Surrogate-model predictions for real and hypothetical materials (not simulated directly).

CuSr₃F₈ [Pm3̄m, #221] / ML-r²SCAN / energy separation between the two highest valence bands: 0.692 eV
PH₁₈C₇SeO₄ [P2₁/c, #14] / ML-r2SCAN+rVV10 / energy separation between the two highest valence bands: 0.000 eV